compound; symmetry; method; result
TiSi4Ga4; I4/m; ML-DFT-r2SCAN; plasmonic quality −ε1/ε2 at 633 nm 0.1
monoclinic TcRu5; C2/m; ML-DFT-r2SCAN; size of the spin polarisation at Fermi level 4 %